Estimates, from a fitted model

# ML-estimated atomic volume Ω [Å³]; ML-estimated Debye temperature θ_D [kelvin]
Lu$_{6}$Al$_{43}$W$_{4}$ = 17.24 418
CuMo$_{2}$H$_{4}$C$_{2}$N$_{2}$O$_{2}$ = 11.21 343
Cd$_{3}$GdAs$_{2}$O$_{9}$ = 13.65 333
RbCs$_{2}$Sb$_{3}$H$_{6}$O$_{12}$ = 14.03 269
KCoAs$_{3}$O$_{9}$ = 13.97 368
NdP$_{0.6}$Sb$_{0.4}$Pd = 21.2 243
NaZn7.8Si5.2 (Fm-3c) = 17.36 376
SmAl2Au2 = 19.56 249
Mg$_{3}$H$_{7}$O$_{9}$Te = 9.05 503
AlSb$_{2}$Te$_{2}$H$_{4}$ = 22.7 169
NaH$_{2}$SNO$_{3}$ = 11.25 358
PdGa6Pt6 = 15.10 276
V3Ga2H3O9 = 9.29 559
KNdTiNb2O9 = 13.61 433
ordered Sn$_{0.25}$Si$_{0.75}$Te = 28.5 194
SrCs$_{2}$MnV$_{2}$O$_{8}$ = 17.06 294
CsLuHgTe3 = 36.2 122
F5H5Dy = 10.16 293
IrBiC = 17.41 210
GdSi$_{2}$Cd$_{2}$ (No. 139) = 20.6 283
Li$_{2}$Sn$_{6}$O$_{13}$ = 11.75 474
Ca$_{2}$CoO$_{2}$Cu$_{2}$S$_{2}$ = 14.59 306
Ti$_{2}$P$_{2}$KH$_{3}$O$_{11}$ = 11.41 509
CrGaS3 = 20.1 308
Yb2PtH6 = 10.44 282
(SeH$_{4}$)$_{2}$PbTe$_{6}$ = 21.9 138
Ce5In3ICl = 30.0 185
CeScSeO = 19.26 307
Ti2I5O4 = 28.0 167
FeTeH5 = 11.20 284
Sr$_{2}$Zn$_{2}$Cd$_{11}$MoO$_{18}$ = 13.39 340
RbNiPdS$_{3}$ = 22.7 207